This document contains no calculations or measurements, only machine-learned estimates of what each named method would give. Some random noise has been added.

We report the surrogate HSE trapping energy (energy released when the neutral cluster binds one more neutral interstitial) for interstitial zirconium bound to the In2V complex in Ge as about 2.2 eV.
In this work, the binding energy (positive if they attract) (between neutral defects) for the Ru(i)–Pd(Ge) complex in zinc-blende SiGe (ordered alloy phase) at the surrogate HSE level is 1.8 eV.
For the W–Sn complex (W_Ge–Sn_Ge) in zinc-blende SiGe (chemically ordered alloy), the binding energy (positive if they attract) (between neutral defects) expected from surrogate HSE is about 0.27 eV.
If you need the binding energy (positive if they attract) (between neutral defects) for Ag at a substitutional site next to interstitial N (Ag_Ge–N_i) in diamond-cubic Ge (Fd-3m, cubic), surrogate HSE gives 1.3 eV.
For the C3V cluster in Ge after capturing a single cobalt interstitial, the surrogate HSE trapping energy (energy released when the neutral cluster binds one more neutral interstitial) is 2.8 eV.
With exchange and correlation described by surrogate HSE, the interstitial-to-cluster binding energy for diamond-cubic germanium (Fd3̄m) containing one hydrogen atom in an interstitial position attached to the vacancy-dopant cluster P4V (remark: all defects neutral) is about 2.0 eV.
We consider a vacancy whose nearest neighbours include one S and two Ge in diamond cubic Si (Fd-3m) (remark: all defects neutral), for which the surrogate HSE total vacancy-dopant binding energy is 3.6 eV.
In the surrogate HSE description of the defect in diamond cubic Si made by adding one cobalt atom in an interstitial position to the vacancy-dopant cluster P2V (remark: all defects neutral), the interstitial-to-cluster binding energy is about 4.0 eV.
